Estimated by a model fitted to DFT

Formula	System	Functional	Remark	Result
hexagonal La2O3	Sr_La substitutional defect with a single C atom replacing La as its nearest neighbour	estimated HSE06	-	energy gain upon C_La(+3) + Sr_La(0) → C_La–Sr_La(+3) 0.91 eV
4H-SiC	interstitial F atom next to the Al-on-Si substitution	surrogate HSE06	-	binding energy of the neutral pair 2.75 eV
orthorhombic Si2N2O	Li on the Si sublattice and one S atom in place of a host O atom side by side	estimated HSE06	shallow levels aren't counted	+1/-1 level, VBM-referenced 2.03 eV
diamond cubic Si	fluorine interstitial paired with interstitial sodium	ML-predicted HSE06	-	binding energy (positive if they attract) (F_i(+1) + Na_i(+1) → F_i–Na_i(+2)) -0.15 eV